Neural-network predictions for known or invented materials.

| Compound | Space group | Method | Poisson ratio |
|---|---|---|---|
| cubic La$_{3}$SrAu | Pm$\bar{3}$m, #221 | ML-r2SCAN | 0.30 |
| orthorhombic Cu$_{2}$Np$_{3}$HfS$_{8}$ | Pmna, #53 | ML-r2SCAN | 0.29 |
| orthorhombic Ni$_{5}$Br$_{3}$Cl | Amm2, #38 | ML-r2SCAN | 0.25 |
| cubic Mn$_{2}$V$_{2}$Zn$_{13}$Cr$_{2}$Ru$_{2}$Rh | F$\bar{4}$3m, #216 | ML-r2SCAN | 0.28 |